These calculated values have been blurred a little, so none is exact.

The approximate DFT-r2SCAN data give the segregation energy (from the interior of GaAs) for Mg substituting for Al or Ga at the Al₀.₅Ga₀.₅As/GaAs(001) interface (1.56×10¹⁴ per cm²) as about 0.00 eV.
As for Zn incorporated on Ge or Si sites at the boundary between the Ge layer and the underlying Si(001) (0.84×10¹⁴ per cm²), the segregation energy (from the interior of Si) with approximate DFT-r2SCAN comes out at about -0.89 eV.
Property: segregation energy (from the interior of Si0.5Ge0.5); system: Zn substituting for Ge or Si at the Si₀.₅Ge₀.₅/Si(111) heterointerface (1.95×10¹⁴ per cm²) (remark: the alloy is an ordered stand-in); approximate DFT-HSE06 value: 0.09 eV.
For S_Si at the GaP/Si(001) heterointerface (0.84×10¹⁴ per cm²), approximate DFT-r2SCAN gives the segregation energy (from the interior of Si) as -0.34 eV.
Based on approximate DFT-r2SCAN, the segregation energy (from the interior of Si) for Mg substituting for Ge or Si at the Si₀.₅Ge₀.₅/Si(111) heterointerface (1.95×10¹⁴ per cm²) (remark: the alloy is an ordered stand-in) is estimated at -0.49 eV.
Within approximate DFT-r2SCAN, the segregation energy (from the interior of Si) for F in an interfacial interstitial site of the Si₀.₅Ge₀.₅/Si(001) heterostructure (1.69×10¹⁴ per cm²) (remark: the alloy is an ordered stand-in) comes to about -0.02 eV.
Question: For silicon incorporated on aluminum, gallium or indium sites at the interface between In₀.₅Al₀.₅P and the In₀.₅Ga₀.₅P(001) substrate (1.55×10¹⁴ per cm²), what is the segregation energy (from the interior of In0.5Ga0.5P) in approximate DFT-HSE06? Answer: 0.03 eV.
Approximate DFT-r2SCAN | F as an interstitial at the interface of Al0.25Ga0.75N on GaN(0001) (2.85×10¹⁴ per cm²) | segregation energy (from the interior of Al0.25Ga0.75N) | 0.0 eV
[approximate DFT-r2SCAN] The segregation energy (from the interior of Si0.5Ge0.5) for C substituting for Ge or Si at the Si₀.₅Ge₀.₅/Si(001) heterointerface (0.84×10¹⁴ per cm²) (remark: the alloy is an ordered stand-in) is about -0.20 eV.
